These calculated values have been blurred a little, so none is exact.

The approximate DFT-r2SCAN number for the upper bound on the 3D migration barrier of interstitial Mg diffusion in rutile GeO2 (q = +2) is 2.73 eV.
Based on approximate DFT-HSE06, the association energy (neutral defects, positive means attraction) for Sc on Ti's site next to a vacancy of Sr in tetragonal SrTiO3 (I4/mcm) (remark: sensitive to the host's soft mode; the perfect host can distort, which the reference lacks; the host may rearrange around Sc_Ti–v_Sr(0); the host may rearrange around v_Sr(0)) is estimated at about 0.78 eV.
The approximate r²SCAN with HSE06 band edges functional places the p-type SBH for AlN(0001) contacted by TiGa3 (remark: this method failed its lab check) at about 2.68 eV.
Estimated association energy (Fermi level at the host's own trapped hole's level, positive means attraction) for a La atom occupying a Hf lattice site neighboring a C atom occupying an O lattice site in orthorhombic HfO2 (Pca2_1, orthorhombic) (remark: the host may rearrange around C_O–La_Hf(+5); C_O–La_Hf(+5) may not be converged; the host may rearrange around C_O(+6); C_O(+6) may not be converged; the host may rearrange around La_Hf(+2)) (approximate DFT-HSE06): about 0.3 eV.
For antimony occupying the arsenic site at the boundary between the Al0.25Ga0.75As layer and the underlying GaAs(001) (at a coverage of 1.56 × 10¹⁴ atoms cm⁻²), we find the approximate DFT-HSE06 shift in band alignment of Al0.25Ga0.75As with respect to GaAs to be about -0.02 eV.
[approximate r²SCAN (Ansatz, on a learned potential's structure, coarse mesh)] The segregation energy per defect for the Σ11(113) Cu GB with co-segregated S (interstitial position 2) and O (small-volume substitutional site) in a 2-fold cell is -0.64 eV.
